Surrogate-model predictions

Compound	Symmetry	System	Method	Remark	Result
AlN	-	Na_i–Br_N pair	ML-predicted HSE06 hybrid DFT	-	association energy (Br_N[2+] + Na_i[+] → (Br_N–Na_i)[3+], > 0 is attractive) -0.92 eV
m-HfO2	-	Fe_i–Zr_Hf pair	surrogate HSE06 hybrid DFT	-	association energy (Zr_Hf[0] + Fe_i[4+] → (Zr_Hf–Fe_i)[4+], > 0 is attractive) 0.08 eV
θ-Al2O3	C2/m, No. 12	Re_Al–In_Al pair	surrogate HSE06 hybrid DFT	shallow levels aren't counted	ε(0/−) − Ev 5.44 eV
Ge	-	Ni_i–Cr_i pair	estimated HSE06 hybrid DFT	-	association energy (neutral defects, > 0 is attractive) 0.36 eV
CdTe	-	sulfur hopping between interstitial positions, net charge 0	ML-HSE06 hybrid DFT	-	migration barrier 0.68 eV
bixbyite Y2O3	-	O_i–Mn_i pair	surrogate HSE06 hybrid DFT	-	association energy (Mn_i[3+] + O_i[0] → (Mn_i–O_i)[3+], > 0 is attractive) 0.63 eV
GaAs	-	vacancy-assisted diffusion of substitutional strontium on gallium sites, net charge -4	estimated r2SCAN meta-GGA	-	migration barrier 2.44 eV
zinc-blende SiGe	F-43m	B on Si's site next to Ni on Si's site, an ordered alloy	ML-predicted HSE06 hybrid DFT	-	association energy (B_Si[−] + Ni_Si[+] → (B_Si–Ni_Si)[0], > 0 is attractive) 0.28 eV
monoclinic ZrO2	P21/c	Ga on Zr's site next to interstitial N	ML-predicted HSE06 hybrid DFT	shallow levels aren't counted	ε(+/0) − Ev 2.39 eV
wurtzite ZnO	P63mc	interstitial Ni next to interstitial Zn	ML-predicted HSE06 hybrid DFT	-	association energy (Ni_i[2+] + Zn_i[2+] → (Ni_i–Zn_i)[4+], > 0 is attractive) -1.63 eV
alpha-quartz GeO2	-	Lu_Ge–C_O pair	ML-estimated HSE06 hybrid DFT	-	association energy (C_O[2−] + Lu_Ge[−] → (C_O–Lu_Ge)[3−], > 0 is attractive) -1.38 eV
garnet Y3Al5O12	-	carbon hopping between interstitial positions, net charge +4	surrogate HSE06 hybrid DFT	-	migration barrier 1.51 eV
β-Si3N4	-	Si_N–As_N pair	surrogate HSE06 hybrid DFT	-	association energy (As_N[0] + Si_N[+] → (As_N–Si_N)[+], > 0 is attractive) 0.97 eV
ordered Hf0.5Zr0.5O2	Pc, No. 7	Mn_Hf–Be_Hf pair, chemically ordered alloy	surrogate HSE06 hybrid DFT	shallow levels aren't counted	ε(3+/2+) − Ev 0.4 eV
rutile SnO2	P42/mnm, No. 136	Ta_Sn–Si_Sn pair	ML-predicted HSE06 hybrid DFT	shallow levels aren't counted	ε(2+/+) − Ev 0.21 eV
4H-SiC	-	vacancy-assisted diffusion of substitutional zinc on silicon sites, net charge -4	ML-predicted r2SCAN meta-GGA	-	migration barrier 3.41 eV
alpha-SnO	-	Lu_Sn–Ge_Sn pair	ML-HSE06 hybrid DFT	-	association energy (Ge_Sn[0] + Lu_Sn[−] → (Ge_Sn–Lu_Sn)[−], > 0 is attractive) 0.07 eV
Si	-	complex of a vanadium interstitial defect and substitutional tellurium	estimated HSE06 hybrid DFT	shallow levels aren't counted	ε(2+/+) − Ev 0.3 eV
ZnSe	-	La_Zn–La_Zn pair	surrogate HSE06 hybrid DFT	-	association energy (La_Zn[+] + La_Zn[+] → (La_Zn–La_Zn)[2+], > 0 is attractive) -0.29 eV
rutile TiO2	P42/mnm, No. 136	P_O–In_Ti pair	surrogate HSE06 hybrid DFT	shallow levels aren't counted	ε(4+/2−) − Ev 2.15 eV
GaN	-	V_N–In_Ga pair	estimated HSE06 hybrid DFT	shallow levels aren't counted	ε(0/−) − Ev 3.19 eV
quartz (SiO2)	P3221, No. 154	O_i–Na_i pair	ML-HSE06 hybrid DFT	shallow levels aren't counted	ε(0/−) − Ev 3.26 eV
ZnS	F-43m	La migration by the vacancy mechanism, zinc-blende, on Zn's site, paired with a vacancy of Zn, charge -1	ML-r2SCAN meta-GGA	-	migration barrier 1.79 eV
InGaAs2	P-4m2	Ru migration by the interstitial mechanism, ordered zinc-blende, charge 0	estimated r2SCAN meta-GGA	-	migration barrier 0.59 eV
MgO	-	Ni_i–Al_Mg pair	surrogate HSE06 hybrid DFT	-	association energy (Al_Mg[+] + Ni_i[+] → (Al_Mg–Ni_i)[2+], > 0 is attractive) -0.3 eV
bulk 2H-MoS2	-	platinum hopping between interstitial positions, singly positive	surrogate HSE06 hybrid DFT	-	migration barrier 0.86 eV
C	Fd-3m	Pd on C's site next to Si on C's site	ML-estimated HSE06 hybrid DFT	-	association energy (neutral defects, > 0 is attractive) -0.29 eV
fluorite-type CaF2	-	silicon hopping between interstitial positions, doubly negative	ML-estimated HSE06 hybrid DFT	-	migration barrier 1 eV
InGaZnO$_{4}$	P2/m, no. 10	substitutional K impurity at the Zn site complexed with a Zn-site vacancy, compositionally ordered alloy	ML-HSE06 hybrid DFT	shallow levels aren't counted	ε(0/2−) − Ev 1.77 eV